Estimates, from a fitted model

For each compound: ML-estimated energy of formation [eV/atom]; ML-estimated total thermal conductivity [W/(m K)]; ML-estimated melting point [K]; ML-estimated bulk modulus B [GPa]
F6Rb2Te is -2.6 0.8 790 19
Al2HgO4 is -2.6 4.6 1600 180
Ga3Pd2 is -0.62 52 1100 120
NiO13S6 is -1.2 2.8 530 22
Ca6Cl15Cs4Ir2P3 is -2.1 0.67 1000 25
Zr0.25Nb0.75Re2 is -0.18 13 2800 300
HfAl1.17Zn1.83 is -0.42 46 1500 110
Cl12CrHf3I3 is -1.7 0.8 760 13